Cu4Ag3Bi8Rh9 (P4/mmm) by ML-r2SCAN meta-GGA => reflectivity for light of wavelength 650 nm 58 %
orthorhombic Sr₂CuBSi₂ (Fmmm) by ML-r2SCAN meta-GGA => reflectivity for light of wavelength 650 nm 40 %
orthorhombic VNb₆Zn (Amm2) by ML-r2SCAN meta-GGA => reflectivity for light of wavelength 650 nm 66 %
Ti2Zn5Al (Pbam) by ML-r2SCAN meta-GGA => reflectivity for light of wavelength 650 nm 48 %
MoNi4Ga2 (Cmmm) by ML-r2SCAN meta-GGA => reflectivity for light of wavelength 650 nm 60 %
tetragonal La₂Ru₂Si₂B (I4mm) by ML-r2SCAN meta-GGA => reflectivity for light of wavelength 650 nm 45 %
monoclinic TiCoNiCr (C2/m) by ML-r2SCAN meta-GGA => reflectivity for light of wavelength 650 nm 56 %
Sr2Ga18Ni6Pd5 (Cmmm) by ML-r2SCAN meta-GGA => reflectivity for light of wavelength 650 nm 59 %
monoclinic Co₈Ge₂Si (C2/m) by ML-r2SCAN meta-GGA => reflectivity for light of wavelength 650 nm 58 %
monoclinic HfRuZn₁₁ (C2/m) by ML-r2SCAN meta-GGA => reflectivity for light of wavelength 650 nm 58 %
rhombohedral NbAg₁₅S₁₄ (R3̄m) by ML-r2SCAN meta-GGA => reflectivity for light of wavelength 650 nm 25 %
hexagonal ThRu₂ (P6₃/mmc) by ML-r2SCAN meta-GGA => reflectivity for light of wavelength 650 nm 64 %